Formula; Functional; Remark; Young's modulus [GPa]
glassy C0.79B0.14Si0.07 (mass density 2.995 g cm⁻³); ML-r²SCAN+rVV10; a learned potential made the glass; 525
glassy Si0.42Al0.31Y0.27O1.71; ML-r²SCAN+rVV10; a learned potential made the glass; 97
glassy Ge22S38Sb29Te11; ML-r²SCAN+rVV10; a learned potential made the glass; 25.3
glassy Ti0.76Sc0.17Ta0.07O1.95; ML-r²SCAN+rVV10; a learned potential made the glass; 125
glassy Hf0.53Zr0.16La0.16Al0.15O1.845; ML-r²SCAN+rVV10; a learned potential made the glass; 131
glassy Si0.7Ga0.3O1.85; ML-r²SCAN+rVV10; a learned potential made the glass; 63
amorphous Ge24P16Si7B53; ML-r²SCAN+rVV10; a learned potential made the glass; 124
amorphous Fe85Hf15 oxynitride with 19% N; ML-r²SCAN+rVV10; a learned potential made the glass; 115
glassy Ga0.86Y0.14O1.5; ML-r²SCAN+rVV10; a learned potential made the glass; 114
amorphous Hf67Mg19Si14 oxide; ML-r²SCAN+rVV10; a learned potential made the glass; 136
amorphous Ti53Co27Ni20; ML-r2SCAN; "a learned potential made the glass; the modulus is about 15% above a fully relaxed glass's"; 114
glassy Ta0.87Si0.08P0.05O2.46; ML-r²SCAN+rVV10; a learned potential made the glass; 86
amorphous Al39Au34Ti27 oxide; ML-r²SCAN+rVV10; a learned potential made the glass; 97
glassy Hf0.67Al0.25Zr0.08OxNy (N/(N+O) = 0.18); ML-r²SCAN+rVV10; a learned potential made the glass; 159
glassy Ge19Se34Si47; ML-r²SCAN+rVV10; a learned potential made the glass; 55
glassy As26Lu52Sb22; ML-r²SCAN+rVV10; a learned potential made the glass; 68
amorphous Al78Sc16Zr6 oxynitride with 11% N; ML-r²SCAN+rVV10; a learned potential made the glass; 156
amorphous Ta66Co26La8 oxide; ML-r²SCAN+rVV10; a learned potential made the glass; 91
glassy Nb0.58Pb0.42O1.87; ML-r²SCAN+rVV10; a learned potential made the glass; 44.8
amorphous Ge12Sb12Se58Zr18; ML-r²SCAN+rVV10; a learned potential made the glass; 28.7
glassy Hf0.69Si0.15Al0.1Ti0.06O1.95; ML-r²SCAN+rVV10; a learned potential made the glass; 132
glassy In0.38Sn0.33Mg0.29O1.52; ML-r²SCAN+rVV10; a learned potential made the glass; 120
glassy Ti0.7Hf0.19P0.11O2.055; ML-r²SCAN+rVV10; a learned potential made the glass; 113
glassy Nb0.66Ta0.34O2.5; ML-r²SCAN+rVV10; a learned potential made the glass; 72
melt-quenched amorphous Cr18Fe63Si19; ML-r2SCAN; "a learned potential made the glass; the modulus is about 15% above a fully relaxed glass's"; 150
glassy In0.65Ga0.18Si0.13Hf0.04O1.585; ML-r²SCAN+rVV10; a learned potential made the glass; 104
glassy Nb0.55Al0.38Ga0.07O2.05; ML-r²SCAN+rVV10; a learned potential made the glass; 92
glassy Al42S29Se29; ML-r²SCAN+rVV10; a learned potential made the glass; 45.3
glassy As37Ge32Te31; ML-r²SCAN+rVV10; a learned potential made the glass; 29.2
amorphous Si69Zr31 oxide; ML-r²SCAN+rVV10; a learned potential made the glass; 71
glassy As38Se30Te32; ML-r²SCAN+rVV10; a learned potential made the glass; 17.1
glassy Hf0.71B0.15La0.14O1.855; ML-r²SCAN+rVV10; a learned potential made the glass; 124